Machine-learning estimates for possibly hypothetical materials.

Formula  Space group  Functional  Remark  Result
RbCl(100) [Fm3̄m] deposited on KDyS₂(101̄4) [R3̄m]  -  ML-r²SCAN+rVV10  this method failed a lab check  work of separation 0.40 J m⁻²
Tl2PbSnSe4  P21/c  ML-r²SCAN+rVV10  -  m_e* 0.37 mₑ